At the ML-r2SCAN level, Sc2VN3 (P-3m1) shows a shear modulus of 174 GPa.
At the ML-HSE06 level, LaAlO3 (110) (Ibca) (from the bulk band edges) shows an ionization energy of 6.84 eV.
At the ML-r2SCAN with HSE06's shift level, amorphous Ni89Zr11 oxide (remark: a learned potential made the glass; this method failed a lab check) shows a predicted Tauc gap of 4.10 eV.
According to ML-r2SCAN, amorphous Pb55Ta24Al21 (remark: a learned potential made the glass) has a formation energy of 0.17 eV/atom.
At the ML-r2SCAN+rVV10 level, MgHgBe2Te4 (I-42m) shows a mean lattice thermal conductivity with one isotope of each element at 300 K by the Boltzmann equation in r2SCAN of 3.7 W/(m K).
According to ML-r2SCAN, SrOBr (Cmce) has an electronic permittivity by r2SCAN of 3.20.
At the ML-r2SCAN+rVV10 with HSE06 band edges level, Cs2PtCl6(100) [Fm-3m] on a LaYO3(100) [Pnma] substrate shows a valence offset (film less substrate) of -0.82 eV.
At the ML-r2SCAN level, AgAlTi2O6 (P-3m1) (remark: without LO-TO splitting) shows a highest zone-center phonon frequency of 798 cm-1.
At the ML-r2SCAN level, Gd3Sc2Ni10 (10-17) (R-3m) shows a work function of 3.37 eV.
At the ML-r2SCAN+rVV10 level, ZnGa(CN2)N (P-1) shows a shear modulus of 45.3 GPa.
According to ML-r2SCAN, MgAl3As3Se (010) (Pmn21) has an ionization energy of 5.36 eV.
At the ML-r2SCAN+U level, MnSnF6 (Pmmn) shows a bulk modulus of 31.0 GPa.
At the ML-HSE06 level, BC2N (11-3) (Cm) (from the bulk band edges) shows an ionization energy of 6.15 eV.
According to ML-r2SCAN, K3Na(TeO3)2 (Pmmm) has an electronic permittivity by r2SCAN of 2.78.
At the ML-r2SCAN+U and HSE06 level, GeV2O5 (C2/c) shows a static dielectric constant of 13.7.
According to ML-r2SCAN+rVV10 with HSE06 band edges, P63/mmc Tm(0001) on Pnma CaZrO3(010) (remark: this method failed a lab check; 4f levels left out) has an electron barrier of 0.86 eV.